formula & space group & method & result \\
\hline
Mn$_3$RhS$_6$ & R-3 & ML-DFT-r2SCAN & K$_0$ 65 GPa \\
Tm$_3$Ga$_5$O$_{12}$(120) surface & Pm & ML-DFT-r2SCAN & surface energy 1.46 J m-2 \\